Neural-network predictions for real and hypothetical materials

* a-ZrO₂ with a crystalline VCoC₂ overlayer: ML-r2SCAN (remark: a learned potential made the glass; this method failed a lab check) effective work function 4.39 eV
* Co3Lu on amorphous ZrO2: ML-r2SCAN (remark: a learned potential made the glass; this method failed a lab check) effective work function 3.75 eV
* a-SiO₂ with a crystalline MoZn overlayer: ML-r2SCAN (remark: a learned potential made the glass; this method failed a lab check) effective work function 4.13 eV
* a-ZrO₂ with a W₃Ta overlayer: ML-r2SCAN (remark: a learned potential made the glass; this method failed a lab check) effective work function 4.00 eV